About these data: all values are estimated by a machine-learned model of the named method and are neither calculated nor measured. Some random noise has been added.

Property: work of adhesion (energy per area to part the interface into relaxed surfaces, leaving the impurity where the energy is lower); system: the interface between NiAl (110) and tungsten carbide-type MoC (10-10) containing 1.4e15 N atoms per square centimetre (remark: not checked against measurements); ML-predicted DFT-r2SCAN value: 2.05 J m-2.
For the C–Se complex (C_Mo–Se_S) in molybdenite (MoS2) (P6_3/mmc), we find the ML-predicted DFT-HSE06 association energy (energy cost of separating the pair) for neutral defects to be about 0.3 eV.
Within ML-predicted DFT-r2SCAN, the segregation energy per dopant atom for a single F interstitial in the interfacial region of ZrB12/Si (110) (remark: an idealized interface) comes to -1.0 eV.
The ML-predicted DFT-r2SCAN prediction for the relaxed separation energy per unit area of Mo (110) bonded to CrB-type NbB (010) with 7.2 atoms of Cl per square nanometre in between (remark: not checked against measurements) is 0.3 J m-2.
Modelling N on a host lattice site at the buried interface of TaSi2-covered Ge (110) (remark: an idealized interface) with ML-predicted DFT-r2SCAN, one finds that the segregation energy (best interface site versus semiconductor bulk, negative values favour pile-up) is about -2.2 eV.
Going by ML-predicted r2SCAN+rVV10, the work of separation (relaxed separated slabs minus the joined interface, per unit area, with the impurity on its preferred side) for Pd (111) bonded to ZrO2 (101) (tetragonal zirconia type) with 1.1e15 atoms/cm² of B in between (remark: this method failed a lab check: a work of adhesion's change between two substrates) should be about 2.0 J m-2.
The ML-predicted r2SCAN+rVV10 prediction for the relaxed work of separation of the Cr (110)/N-ended TaN (11-21) (ε-TaN type) boundary decorated with 5.7 O atoms per square nanometre (remark: this method has passed no lab check, and failed one on pairs that react) is about 2.4 J m-2.
The ML-predicted DFT-HSE06 number for the E_bind (neutral defects, energy released on pairing) of the Zr-S pair (Zrᵢ–Sᵢ) in wurtzite aluminum nitride (No. 186) is about 4.2 eV.
In ML-predicted DFT-r2SCAN, the interface segregation energy (lowest-energy interface site minus semiconductor bulk site) associated with the Ni2B/Si (001) interface with one Sb atom in place of a host Si atom (remark: an idealized interface) is -0.6 eV.
According to ML-predicted DFT-HSE06, the binding energy (positive if they attract) (between neutral defects) for interstitial F next to interstitial Sc in theta-Al2O3 (C2/m) equals 5.59 eV.
In the case of a vacancy whose nearest neighbours include two Zn in Si-I after capturing one Au atom in an interstitial position (remark: all defects neutral), the interstitial trapping energy from ML-predicted DFT-HSE06 is 4.8 eV.
With the ML-predicted r2SCAN+rVV10 functional, the relaxed work of adhesion for B-type pentoxide-type Ta2O5 (110) covered first with B at a coverage of 0.20 ML and then with Ir (001) (remark: this method failed a lab check: a work of adhesion's change between two substrates) works out to 1.51 J m-2.
